# Neural-network predictions for real and hypothetical materials (not first-principles results)

We ran ML-DFT (r2SCAN) on InBi2O4Cl (P4/mmm) and found that its polaronic hole mass is 2.15 m0.
We ran ML-DFT (r2SCAN) on GeLi₂PbS₄ (I4̄2m) and found that its polaronic hole mass is 1.67 m0.
When Sc3InAs6Pd9S30 (P-3m1) is calculated with ML-r2SCAN+rVV10 and r2SCAN, the polaronic hole mass is 2.08 m0.
When In₄S₉Sr₃ (R3̄c) is calculated with ML-r2SCAN+rVV10 and r2SCAN, the polaronic hole mass is 2.70 m0.
When RhS₄ScSr (P2₁/c) is calculated with ML-DFT (r2SCAN), the polaronic hole mass is 1.14 m0.
We ran ML-r2SCAN+rVV10 and r2SCAN on BiK₃S₆Y₂ (C2/m) and found that its polaronic hole mass is 3.8 m0.
We ran ML-DFT (r2SCAN) on O₄Sb₂Sr (C2/m) and found that its polaronic hole mass is 5.6 m0.
We ran ML-DFT (r2SCAN) on H₄Pd₃Rh (Cmcm) and found that its polaronic hole mass is 1.39 m0.
When MoN₄Sr₂Zn (Pmn2₁) is calculated with ML-DFT (r2SCAN), the polaronic hole mass is 3.66 m0.
When Si₇Zn (P4̄3m) is calculated with ML-DFT (r2SCAN), the polaronic hole mass is 0.303 m0.
We ran ML-r2SCAN+rVV10 and r2SCAN on In2SbP (I-42d) and found that its polaronic hole mass is 0.241 m0.
We ran ML-r2SCAN+rVV10 and r2SCAN on As₅Ba₃GaOTe₄ (Pnma) and found that its polaronic hole mass is 1.07 m0.
When Mg2Ga2SeS4 (P-3m1) is calculated with ML-r2SCAN+rVV10 and r2SCAN, the polaronic hole mass is 2.83 m0.
When MoPoSe₃ (R3̄) is calculated with ML-r2SCAN+rVV10 and r2SCAN, the polaronic hole mass is 0.99 m0.
When In₂SeTe₂ (Cc) is calculated with ML-r2SCAN+rVV10 and r2SCAN, the polaronic hole mass is 0.56 m0.
When Al₂KO₆Sb (Cm) is calculated with ML-DFT (r2SCAN), the polaronic hole mass is 11.6 m0.
We ran ML-r2SCAN+rVV10 and r2SCAN on GeSe₄Ti (Cmc2₁) and found that its polaronic hole mass is 0.59 m0.
We ran ML-r2SCAN+U on KCoO2 (R-3m) and found that its polaronic hole mass is 5.5 m0.
When C8H9NO (P-1) is calculated with ML-DFT (r2SCAN), the polaronic hole mass is 7.6 m0.
When LuBi2Te4I (P4/mmm) is calculated with ML-DFT (r2SCAN), the polaronic hole mass is 0.48 m0.
We ran ML-DFT (r2SCAN) on ErCuW2O8 (P-1) and found that its polaronic hole mass is 8.0 m0.
We ran ML-DFT (r2SCAN) on HfTiO4 (P-1) and found that its polaronic hole mass is 7.0 m0.
When Al₃CuTe₅ (P1) is calculated with ML-r2SCAN+rVV10 and r2SCAN, the polaronic hole mass is 0.55 m0.
When Tl3VTeS3 (I-43m) is calculated with ML-r2SCAN+rVV10 and r2SCAN, the polaronic hole mass is 1.68 m0.